ML-r2SCAN+rVV10 gives Al2Nd8Pt3Ru2Sn (space group P3m1, #156) (remark: 4f levels left out) a predicted VBM–CBM gap of 0.00 eV. ML-r2SCAN+rVV10 predicts that melt-quenched amorphous Si62Sb38 (remark: a learned potential made the glass) has an E of 64 GPa. ML-r2SCAN+rVV10 predicts that Fm-3m Ni(100) on P21 HfZrO4(001) [ferroelectric hafnia (100)] (remark: this method failed a lab check) has a work of separation (WoS) of 1.98 J/m². ML-r2SCAN gives CsCuO(110) (space group I4/mmm, #139) an ionization energy of 2.19 eV. ML-r2SCAN+rVV10 predicts that melt-quenched amorphous 88ZnO·9BaO·3ZrO2 (remark: a learned potential made the glass) has a dens. of 5.55 g/cm3. ML-DD-RSH-CAM gives O_P in In2P2Sr (space group P6_3/mmc, #194) (remark: further charges may be stable) a (1+/0) thermodynamic transition level above the valence band edge of 0.33 eV. ML-r2SCAN+rVV10 with HSE06 band edges predicts that a ruthenium aluminide (110) contact to lead iodide monolayer (remark: this method failed a lab check) has an n-type barrier height of 0.72 eV. ML-r2SCAN with hybrid band edges predicts that amorphous Al0.8Tm0.2O1.5 on GaN (remark: a learned potential made the glass; this method failed a lab check; 4f levels left out) has a conduction band offset (Al0.8Tm0.2O1.5 relative to GaN) of 2.33 eV.